At the ML-r2SCAN with HSE06 band edges level, Ni3Al on Si(001), with interfacial B (remark: this method failed a lab check) shows an n-SBH of 0.59 eV.

At the ML-r2SCAN meta-GGA level, SnO(GeO4)·H2O (P212121) shows a shear modulus of 47.1 GPa.